Surrogate-model predictions

| Crystal | System | Theory | Remark | Result |
|---|---|---|---|---|
| cubic In2O3 | nearest-neighbour pair of one K atom in place of a host In atom and the N_O substitutional defect | surrogate HSE06 | shallow levels aren't counted | CBM-referenced depth of ε(+3/+2) 1.45 eV |
| β-Si3N4 | Zn atom occupying a Si site beside substitutional C on the N sublattice | ML-estimated HSE06 | shallow levels aren't counted | depth of the -1/-2 level below the CBM 2.93 eV |